Throughout this document, values are a machine-learned model's estimates of what the named functional would produce, not calculations or measurements. Some random noise has been added.

Evaluating the dopant segregation energy (best interface site relative to the semiconductor interior, negative if the interface is preferred) for the vanadium interstitial in the interfacial region of HfGe2/Ge(001) (remark: an idealized interface) with ML-predicted r2SCAN gives -2.3 eV.
Using ML-predicted HSE06, we find that the binding energy of the added interstitial for a single Li interstitial held at a dopant-vacancy complex of composition Ga3V in Ge (remark: all defects neutral) is 1.3 eV.
For an extra W atom between lattice sites paired with one Pd atom in an interstitial position at nearest-neighbour distance in bulk 2H-WSe2 (remark: all defects neutral), the defect-defect binding energy expected from ML-predicted HSE06 is 0.5 eV.
The dopant segregation energy (best interface site relative to the semiconductor interior, negative if the interface is preferred) obtained with ML-predicted r2SCAN for Se on a host lattice site at the PdH/Si(111) interface (remark: an idealized interface) is about -1.67 eV.
For Na on the Ge sublattice as a nearest neighbour of one N atom in place of a host O atom in GeO2 (P42/mnm), the pair dissociation energy (energy needed to split the neutral pair into isolated neutral defects) at the ML-predicted HSE06 level of theory is 1.17 eV.
ML-predicted r2SCAN+rVV10 puts the relaxed adhesion energy (work per area to split the interface, minimized over which surface keeps the impurity) for Sb(0001) deposited over 7.8 N atoms per square nanometre on FeSi-type CoSi(001) (remark: this method has passed no lab check, and failed one on pairs that react) at about 0.59 J/m2.
For a system consisting of the Pt(111)/La-ended La2SiO5(010) (X1 oxyorthosilicate structure) boundary decorated with 8.1 atoms of Ti per square nanometre (remark: not checked against measurements), the ML-predicted r2SCAN work of separation is about 1.13 J/m2.
The ML-predicted HSE06 value of the binding energy (cost of moving the two defects far apart, all species neutral) for Br occupying one O site and Cr at an interstitial site in adjacent positions in the MgO lattice is 0.4 eV.
The table lists the ML-predicted HSE06 binding energy (cost of moving the two defects far apart, all species neutral) for the first-neighbour pair formed by Au on the Ti sublattice and a vacancy left by a missing O atom in TiO2 (I41/amd) as 3.89 eV.
Result for zinc-blende GaAs containing one F atom in place of a host As atom and P substituting for As as nearest neighbours, ML-predicted HSE06 level, pair binding strength (energy by which the neutral pair lies below its separate neutral constituents): 0.1 eV.
